Machine-learning estimates, not calculations

tetragonal FePt(001) on a rhombohedral CuInO2(11-20) substrate by ML-r2SCAN+rVV10 (remark: this method failed a lab check: work of separation) -> interfacial work of separation 2.01 J/m^2
P63/mcm Zr5Al3C(0001) on P6/mmm TaB2(0001) by ML-r2SCAN+rVV10 -> interfacial work of separation 4.66 J/m^2
orthorhombic V3B4(001) on a tetragonal CuMnAs(100) substrate by ML-r2SCAN+rVV10 -> interfacial work of separation 3.47 J/m^2
monoclinic SnNb2O6(001) on a tetragonal SnO2(101) substrate by ML-r2SCAN+rVV10 -> interfacial work of separation 1.7 J/m^2
Ce(001)/Ti-terminated Ti2AlC(0001) interface by ML-r2SCAN+rVV10 (remark: this method has passed no lab check, and failed one on pairs that react) -> interfacial work of separation 2.94 J/m^2
P4/mmm MnPt(001) on Fm-3m Pt(110) by ML-r2SCAN+rVV10 -> interfacial work of separation 5.06 J/m^2
CuPd(110)/MoSi2(110) interface by ML-r2SCAN+rVV10 (remark: this method has passed no lab check, and failed one on pairs that react) -> interfacial work of separation 3.83 J/m^2
R3m NiS(11-20) on F-43m CuI(100) by ML-r2SCAN+rVV10 (remark: this method failed a lab check: work of separation) -> interfacial work of separation 0.53 J/m^2
cubic Th(110) on a cubic Ir3Ge7(110) substrate by ML-r2SCAN+rVV10 -> interfacial work of separation 3.22 J/m^2
cubic CoAl(110) on a cubic NdPt2(100) substrate by ML-r2SCAN+rVV10 -> interfacial work of separation 3.23 J/m^2
cubic RhSi(111) on a cubic Ca(111) substrate by ML-r2SCAN+rVV10 -> interfacial work of separation 3.06 J/m^2
cubic YN(100) on a cubic Ca3PN(100) substrate by ML-r2SCAN+rVV10 -> interfacial work of separation 0.96 J/m^2
cubic AlP(111)A on a tetragonal Dy2O2Te(101) substrate by ML-r2SCAN+rVV10 -> interfacial work of separation 1.36 J/m^2
orthorhombic PtF4(010) on a cubic Li2O(111) substrate by ML-r2SCAN+rVV10 -> interfacial work of separation 1.21 J/m^2
orthorhombic TiGe2(001) on a SiO2(101) (P4_12_12) substrate by ML-r2SCAN+rVV10 (remark: this method failed a lab check: work of separation) -> interfacial work of separation 2.2 J/m^2
P63/mmc Ti2GaN(10-10) on Imm2 Cu2GeTe3(010) by ML-r2SCAN+rVV10 -> interfacial work of separation 1.2 J/m^2
CuZn(110)/quartz-structured GeO2(0001) interface by ML-r2SCAN+rVV10 (remark: this method failed a lab check: a work of adhesion's change between two substrates) -> interfacial work of separation 0.4 J/m^2
rhombohedral Ca2AsI(10-11) on a hexagonal BaAgP(0001) substrate by ML-r2SCAN+rVV10 -> interfacial work of separation 0.84 J/m^2
hexagonal CdBr2(0001) [4H polytype] on a trigonal CaMg2N2(10-11) substrate by ML-r2SCAN+rVV10 -> interfacial work of separation 0.31 J/m^2
Fd-3m LuIr2(111) on Fm-3m Pd(100) by ML-r2SCAN+rVV10 -> interfacial work of separation 4.49 J/m^2
cubic LuIr2(100) on a rhombohedral Bi2Te3(0001) substrate by ML-r2SCAN+rVV10 (remark: this method failed a lab check: work of separation) -> interfacial work of separation 1.74 J/m^2
cubic SrCl2(111) on a cubic HfPdSn(110) substrate by ML-r2SCAN+rVV10 -> interfacial work of separation 0.78 J/m^2
hexagonal Ru7B3(0001) on a cubic HfO2(111) substrate by ML-r2SCAN+rVV10 (remark: this method failed a lab check: work of separation) -> interfacial work of separation 1.94 J/m^2
P63/mcm Hf5Al3N(10-10) on R-3m SrCN2(01-12) by ML-r2SCAN+rVV10 (remark: this method failed a lab check: work of separation) -> interfacial work of separation 0.91 J/m^2